ML estimates for real and hypothetical materials.

rock-salt LiF(100)/cubic PbTiO₃(100) stack by ML-r²SCAN+rVV10 with HSE06 band edges → Ev(film) - Ev(substrate) -3.50 eV
Mg2Ag7Sn7 (P4/nbm) by ML-r²SCAN → formation energy from the elements 0.05 eV/atom